At the ML-r2SCAN level, HfSeNi4Ga2 (space group P-6m2) shows a transverse elastic wave velocity v_t of 2.6 km/s.
According to ML-r2SCAN+rVV10, MgEuCa2N (space group C2/m) has a transverse elastic wave velocity v_t of 2.4 km/s.
At the ML-r2SCAN level, AuYCaS3 (space group Cmcm) shows a transverse elastic wave velocity v_t of 1.8 km/s.
At the ML-r2SCAN level, Y2Pt3CuB4 (space group P-4m2) shows a transverse elastic wave velocity v_t of 2.5 km/s.
At the ML-r2SCAN level, Au3SnFe6Ga3Na (space group Pbam) shows a transverse elastic wave velocity v_t of 2.0 km/s.
According to ML-r2SCAN, LaY6Bi (space group P4/mmm) has a transverse elastic wave velocity v_t of 2.1 km/s.
According to ML-r2SCAN, Pt2RhS4 (space group C2/m) has a transverse elastic wave velocity v_t of 2.5 km/s.
At the ML-r2SCAN level, ZnAg9Mg2 (space group P4/mmm) shows a transverse elastic wave velocity v_t of 1.7 km/s.